* CuV4Al in Fmmm: ML-DFT (r2SCAN) shear modulus 69 GPa
* RhSb₅Ti₁₀ in #97: ML-DFT (r2SCAN) shear modulus 63 GPa
* Cu3HgMnAsO6 in P1: ML-r²SCAN+U shear modulus 25.8 GPa
* Al₉BaSr₂ in #166: ML-DFT (r2SCAN) shear modulus 34.3 GPa
* Ni₂YZn₁₀ in #25: ML-DFT (r2SCAN) shear modulus 48.2 GPa
* CuMn₂Pd₅ in #139: ML-DFT (r2SCAN) shear modulus 61 GPa
* Cd₃Hf₁₂N₄Zr₆ in #38: ML-DFT (r2SCAN) shear modulus 73 GPa
* stannous metaphosphate (SnP₂O₆) in #12: ML-DFT (r2SCAN) shear modulus 23.0 GPa